{"formula": "monoclinic Er3S6Sc", "sg": "P2_1/m", "xc": "ML-r2SCAN", "ΘD from the first moment of the phonon DOS [K]": 376}
{"formula": "Na8Al5SiSb8P", "sg": "P-1", "xc": "ML-r2SCAN+rVV10", "ΘD from the first moment of the phonon DOS [K]": 312}
{"formula": "K8SnSb4", "sg": "Fd-3m", "xc": "ML-r2SCAN+rVV10", "ΘD from the first moment of the phonon DOS [K]": 187}
{"formula": "CaTi2O5", "sg": "Cmcm", "xc": "ML-r2SCAN", "ΘD from the first moment of the phonon DOS [K]": 715}